ML-DFT-r2SCAN gives copper hafnium oxide (CuHfO3) (R-3, #148) an εs of 15.6.

ML-DFT-HSE06 predicts that Mn2V3Cr3W3O17 (Pmn2_1, #31) has an εs of 17.1.

ML-DFT-r2SCAN predicts that BaMg(SeO4)2 (R-3) has an εs of 8.4.

ML-r2SCAN+U, with HSE06's ε∞ predicts that Sn(CO3)2 (P21/c) has an εs of 6.31.

ML-r2SCAN+U and HSE06 predicts that Ca2FeSi2O7 (P-42_1m, #113) has an εs of 10.5.

ML-r2SCANh gives Li2ZnSiTe4 (I-4, #82) an εs of 8.2.

ML-r2SCAN and r2SCAN+rVV10 gives yttrium silver selenide (YAg3Se3) (R-3, #148) an εs of 16.7.

ML-r2SCAN+U and HSE06 predicts that nickel scandium oxide (Ni2Sc2O5) (C2, #5) has an εs of 13.6.

ML-DFT-r2SCAN predicts that InTaO4 (C2/c) has an εs of 23.5.

ML-r2SCANh gives magnesium zinc nitride (Mg2ZnN2) (Pbca, #61) an εs of 12.9.

ML-DFT-HSE06 predicts that La2Si3O9 (P63/m) has an εs of 9.2.

ML-DFT-r2SCAN gives gadolinium protactinium oxide (GdPaO4) (P4/mmm, #123) an εs of 24.3.

ML-DFT-r2SCAN predicts that GeSiS3 (P1, #1) has an εs of 9.9.

ML-r2SCAN+U and HSE06 predicts that Ba2FeGe2O7 (P-421m) has an εs of 9.4.

ML-r2SCAN and r2SCAN+rVV10 predicts that Ra2GeSe4 (I4/mmm, #139) has an εs of 15.3.

ML-DFT-r2SCAN predicts that Cu4Si5Pb3O17 (Pbam, #55) has an εs of 10.9.

ML-DFT-r2SCAN predicts that strontium iridium tantalum oxide (Sr2IrTaO6) (Fm-3m, #225) has an εs of 19.5.

ML-DFT-r2SCAN predicts that samarium aluminum rhodium oxide (SmAl12Rh3O23) (P-1, #2) has an εs of 13.5.

ML-r2SCAN+U and HSE06 predicts that Ca2NbZnInRuO10 (P1) has an εs of 33.2.

ML-r2SCAN+U, with HSE06's ε∞ gives NiWO4 (nickel(II) tungstate) (Cmce, #64) an εs of 8.1.

ML-r2SCAN and r2SCAN+rVV10 gives CrO3 (chromium(VI) oxide) (Ama2, #40) an εs of 6.36.

ML-DFT-r2SCAN gives MgTiRhAl intermetallic (F-43m, #216) an εs of 38.5.

ML-r2SCAN+U and HSE06 predicts that strontium chromium zirconium oxide (Sr2CrZrO6) (P2_1/c, #14) has an εs of 42.2.

ML-r2SCAN and r2SCAN+rVV10 predicts that AsF5 (arsenic pentafluoride) (I4/m, #87) has an εs of 4.44.

ML-r2SCANh gives In2SiO5 (R-3, #148) an εs of 9.3.

ML-r2SCAN and r2SCAN+rVV10 gives barium bismuth aluminum telluride (Ba2BiAlTe5) (Cmc2_1, #36) an εs of 20.7.

ML-DFT-r2SCAN predicts that BaHfOS2 (P4/mmm) has an εs of 46.0.

ML-DFT-r2SCAN predicts that copper aluminum tin sulfide (CuAlSnS4) (Imma, #74) has an εs of 12.9.

ML-DFT-r2SCAN gives rubidium silver telluride (RbAgTe) (I4/mmm, #139) an εs of 9.5.

ML-r2SCAN and r2SCAN+rVV10 gives LuBiO3 (P21/c) an εs of 22.7.

ML-r2SCAN and r2SCAN+rVV10 predicts that Mg4TeSe3 (Pnnm, #58) has an εs of 10.0.

ML-r2SCAN+U and HSE06 gives sodium barium vanadium fluoride (NaBaVF6) (P312, #149) an εs of 7.2.